Estimates, from a fitted model

ML-estimated highest phonon frequency [wavenumbers]
C1 Cs1 O1 P1 is 1970
Dy2 Na6 S8 Si1 is 477
Ba2Fe0.4Ni0.6TeO6 is 751
CsC is 1692
Ge5 Hf1 O13 Sr1 is 935
rhombohedral Al2 B2 Ba1 S7 [R32, #155] is 883
As1 Fe1 Mo1 O7 is 1036
triclinic Ag4 F14 Ir1 Sb2 [P-1, #2] is 573